Surrogate-model predictions for real and hypothetical materials (not calculations):

We ran ML-r2SCAN+rVV10 on Fm-3m Mg2Si(111) on Pnma CaH2(001) (remark: this method failed a lab check) and found that its interfacial work of separation is 0.86 J m-2.
We ran ML-r2SCAN+rVV10 on hcp osmium(10-10) grown on cubic rubidium selenide (110) (remark: this method failed a lab check) and found that its interfacial work of separation is 1.28 J m-2.
We ran ML-r2SCAN+rVV10 on glassy B15.6Al13.2Sn7.8Ba2.3O61.1 (remark: a learned potential made the glass) and found that its ΔEf is -2.60 eV atom⁻¹.
We ran ML-r²SCAN on Ti3MnNi9Sb4 (space group #139) and found that its plasma frequency is 2.71 eV.
We ran ML-r2SCAN+rVV10 on glassy Hf24.8Si7.4Al1.3O66.4 (remark: a learned potential made the glass) and found that its density is 7.64 g/cc.
When (Na,Tc)Ox-inserted amorphous SiO2/HfO2 (inserted cations: 75% Na, 25% Tc) is calculated with ML-r²SCAN (remark: a learned potential made the glass; this method failed a lab check; the HfO2 is largely crystalline), the threshold voltage shift ΔVth is -1.316 V.
When monolayer WSe2 on VSe2 is calculated with ML-r2SCAN+rVV10, the unrelaxed interfacial cleavage energy is 0.31 J m-2.
We ran ML-r2SCAN+rVV10 on L12 VRh3(110) grown on trigonal germanium dioxide (10-10) (remark: this method failed a lab check) and found that its interfacial work of separation is 3.22 J m-2.
We ran ML-r2SCAN on a learned potential's paths on vacancy-mediated hydrogen self-diffusion in C7H6ClNO3S (space group #14) (ion charge: 2, path: the easiest) and found that its migration energy barrier is 0.73 eV.
We ran ML-r²SCAN on Zr6PtO (space group #166) and found that its shear modulus μ is 57 GPa.
When a tetragonal zinc germanium phosphide (110)/triclinic HZO(001) [baddeleyite (001)] stack is calculated with ML-r2SCAN+rVV10 with HSE06 band edges, the Ev(ZnGeP2) - Ev(HfZrO4) is 3.03 eV.
When a (110)-oriented Os3GaAl4 surface (space group #123) is calculated with ML-r²SCAN, the work function φ is 4.79 eV.